Approximate values: calculated results with some random noise added.

Property: metastable trap depth E_c − E_t (-2/-3); system: a nitrogen interstitial in m-hafnium oxide (remark: N_i(-3) can rearrange into a lower defect; the host may rearrange around N_i(-3); N_i can rearrange into a lower defect); approximate HSE06 value: about 2.82 eV.
Method: approximate HSE06; property: metastable trap depth E_c − E_t (+2/+1); structure: C on O's site next to a vacancy of O in monoclinic HfO2 (P21/c); value: about 2.93 eV.
For the metastable trap depth E_c − E_t (+3/+2) of a carbon-for-oxygen substitution adjacent to a tin-for-hafnium substitution in monoclinic hafnium oxide, approximate HSE06 yields about 3.92 eV.
The approximate HSE06 functional places the metastable trap depth E_c − E_t (+1/0) for a nitrogen-for-oxygen substitution adjacent to a titanium-for-hafnium substitution in HfO2 (hafnium oxide) (No. 29) at about 4.3 eV.
The predicted metastable trap depth E_c − E_t (0/-1) for a carbon-for-oxygen substitution adjacent to a hydrogen interstitial in beta-gallium oxide (No. 12), using approximate HSE06, is about 1.59 eV.
Next is Al on Si's site next to interstitial Cu in alpha-quartz SiO2 (P3221) (remark: the host may rearrange around Al_Si–Cu_i(-2)), where approximate HSE06 puts the metastable trap depth E_c − E_t (-1/-2) at 0.93 eV.
The entry for N on O's site next to Na on Mg's site in MgO (Fm-3m) records the approximate HSE06 metastable trap depth E_c − E_t (+3/+2) as 5.52 eV.
For an aluminum-for-silicon substitution adjacent to a nitrogen vacancy in sinoite (disilicon dinitride oxide) (remark: Al_Si–v_N can rearrange into a lower defect), the approximate HSE06 metastable trap depth E_c − E_t (+1/0) is about 5.9 eV.
If approximate HSE06 is used for N on O's site next to a vacancy of Sc in cubic Sc2O3 (Ia-3), the resulting metastable trap depth E_c − E_t (+4/+3) is about 4.28 eV.
The table lists the approximate HSE06 metastable trap depth E_c − E_t (+3/+2) for a lithium-for-zinc substitution adjacent to a sulfur-for-oxygen substitution in wurtzite zinc oxide (remark: Li_Zn–S_O(+3) has rearranged away from the named sites; Li_Zn–S_O(+3) may not be converged) as 0.95 eV.
As for a sulfur-for-carbon substitution adjacent to a hydrogen interstitial in 4H-silicon carbide (remark: S_C–H_i(+3) is lower with its parts further apart), the metastable trap depth E_c − E_t (+3/+2) with approximate HSE06 comes out at 1.74 eV.
